Machine-learning estimates for possibly hypothetical materials:

MgMn2Pt2Au5 in C2 was studied in ML-r²SCAN, where its daylight through a 10 nm film equals 25 %.